These calculated values have been blurred a little, so none is exact

The Mg_Si-Mg_Si complex in 4H-SiC (P63mc) was studied in approximate HSE06 (remark: Mg_Si–Mg_Si can rearrange into a lower defect), where its complex binding energy, Mg_Si(-1) + Mg_Si(-1) → Mg_Si–Mg_Si(-2) equals 0.08 eV.

Fe substituting for Ga in the first coordination shell of the Al-on-Ga substitution in β-Ga2O3 was studied in approximate HSE06, where its binding energy evaluated at the host's own trapped hole's level equals 0.03 eV.

The nearest-neighbour pair of the Al-on-Zn substitution and Al substituting for Zn in wurtzite ZnO (P63mc) was studied in approximate HSE06, where its binding energy when E_F lies at mid-gap equals -0.42 eV.

Within approximate HSE06, the nearest-neighbour pair of Ca occupying one Zr site and Ge at a site normally held by Zr in monoclinic ZrO2 (remark: the host may rearrange around Ca_Zr–Ge_Zr(0); the host may rearrange around Ca_Zr(0)) is found to have a Fermi-level-dependent binding energy at the host's own trapped hole's level of 0.73 eV.

The C-on-O substitution immediately neighbouring the Ca-on-Hf substitution in monoclinic HfO2 was studied in approximate HSE06, where its binding energy (positive if they attract) (C_O(+4) + Ca_Hf(-2) → C_O–Ca_Hf(+2)) equals 2.49 eV.

Manganese replacing a gallium atom beside aluminum replacing a gallium atom in wurtzite GaN (P63mc) was studied in approximate HSE06, where its fixed-charge binding energy for Al_Ga(0) + Mn_Ga(+1) → Al_Ga–Mn_Ga(+1) equals 0 eV.

Within approximate HSE06, N on the O site beside a F_O substitution in hafnon, HfSiO4 is found to have a binding energy (attraction positive) for F_O(+1) + N_O(-1) → F_O–N_O(0) of 0.86 eV.

Ge on Al's site next to Ge on Al's site in wurtzite AlN was studied in approximate HSE06, where its binding energy (positive if they attract) (between neutral defects) equals 1.41 eV.

A complex of Sn on the Si site and a H interstitial in α-quartz SiO2 was studied in approximate HSE06, where its binding energy with pair and constituents neutral equals 1.33 eV.

Within approximate HSE06, the Si_In-H_i complex in bixbyite In2O3 is found to have a fixed-charge binding energy (q = +2) of 0.5 eV.

Within approximate HSE06, Hf substituting for Al immediately neighbouring substitutional Cl on the O site in α-Al2O3 (remark: the host may rearrange around Cl_O–Hf_Al(-3); some electrons of Cl_O–Hf_Al(-3) may be the host's own; a lower state of Cl_O–Hf_Al(-3) may be missing; the host may rearrange around Cl_O(-1); some electrons of Hf_Al(-2) may be the host's own) is found to have a binding energy (positive if they attract) (Cl_O(-1) + Hf_Al(-2) → Cl_O–Hf_Al(-3)) of 1.5 eV.

Within approximate HSE06, a vacant zinc site paired with a vacancy on the zinc site in InGaZnO4 (P2/m) (an ordered alloy) (remark: v_Zn–v_Zn(0) can rearrange into a lower defect; v_Zn–v_Zn can rearrange into a lower defect; the host may rearrange around v_Zn(0)) is found to have a binding energy in the neutral charge state of 1.75 eV.

Within approximate HSE06, the As_Te-As_Te complex in zinc-blende CdTe is found to have a reaction energy gain for As_Te(-1) + As_Te(-1) → As_Te–As_Te(-2) of -0.16 eV.

The F_O-La_Hf pair in HfZrO4 (Pc) (an ordered alloy) was studied in approximate HSE06, where its fixed-charge binding energy for F_O(-1) + La_Hf(-1) → F_O–La_Hf(-2) equals 0.44 eV.

Within approximate HSE06, the O_N-Si_B pair in h-BN (P63/mmc) (remark: O_N–Si_B(-2) may not be converged) is found to have an equilibrium binding energy at the conduction band's bottom of 1.86 eV.

A nearest-neighbor pair of S in place of one Si atom and a N atom occupying a Si site in c-Si was studied in approximate HSE06, where its binding energy (positive if they attract) (Fermi level at the conduction band's bottom) equals 2.32 eV.